trigonal Sn6Fe3Ga11Zn6N26 (space group P3, no. 143) | ML-HSE06 | predicted VBM–CBM gap: 1.85 eV
monoclinic HfZnCs2S4 (space group C2/c, no. 15) | ML-HSE06 | predicted VBM–CBM gap: 3.72 eV
trigonal InBe8Mg2LiN8 (space group P312, no. 149) | ML-HSE06 | predicted VBM–CBM gap: 4.12 eV
cubic CuTePtSe4 (space group Fd-3m, no. 227) | ML-HSE06 | predicted VBM–CBM gap: 0.00 eV
triclinic LiMn23O32 (space group P-1, no. 2) | ML-HSE06 | predicted VBM–CBM gap: 1.64 eV
ZrGeBr3Cl3 (space group R3) | ML-HSE06 | predicted VBM–CBM gap: 3.44 eV
tetragonal Y2SO6 (space group P42/mnm, no. 136) | ML-HSE06 | predicted VBM–CBM gap: 5.11 eV
orthorhombic C6H7NO3S (space group Pca21, no. 29) | ML-HSE06 | predicted VBM–CBM gap: 5.22 eV
cubic PuYRb2O6 (space group Fm-3m, no. 225) | ML-HSE06 | predicted VBM–CBM gap: 3.15 eV
K2Mg2CoO4 (space group P-1) | ML-HSE06 | predicted VBM–CBM gap: 3.34 eV
rhombohedral Sb25RuO40 (space group R3, no. 146) | ML-HSE06 | predicted VBM–CBM gap: 2.27 eV
monoclinic Nb3AlO9 (space group C2/c, no. 15) | ML-HSE06 | predicted VBM–CBM gap: 5.14 eV
triclinic CuNb8Mo3O32 (space group P1, no. 1) | ML-HSE06 | predicted VBM–CBM gap: 2.03 eV
monoclinic ScCsO2 (space group P21/m, no. 11) | ML-HSE06 | predicted VBM–CBM gap: 4.64 eV
monoclinic ordered Al2CSe0.5S0.5 (space group Pc, no. 7) | ML-HSE06 | predicted VBM–CBM gap: 3.14 eV
trigonal ordered Cs2Hf1.5Ti1.5 (space group P-3m1, no. 164) | ML-HSE06 | predicted VBM–CBM gap: 0.00 eV